non-crystalline TeO2-SiO2-Al2O3 (27.6 mol% SiO2 and 2 mol% Al2O3, balance TeO2) was studied in ML-r2SCAN+rVV10 (remark: a learned potential made the glass), where its elastic modulus (E) equals 50.0 GPa.

amorphous Ta50Nb45Ge5 oxide was studied in ML-r2SCAN+rVV10 (remark: a learned potential made the glass), where its elastic modulus (E) equals 76 GPa.

Within ML-r2SCAN+rVV10, non-crystalline Ge4Se55Si8Te33 (remark: a learned potential made the glass) is found to have an elastic modulus (E) of 15.1 GPa.

non-crystalline La2O3-Ta2O5-HfO2 (35.7 mol% Ta2O5 and 26.1 mol% HfO2, balance La2O3) was studied in ML-r2SCAN+rVV10 (remark: a learned potential made the glass), where its elastic modulus (E) equals 92 GPa.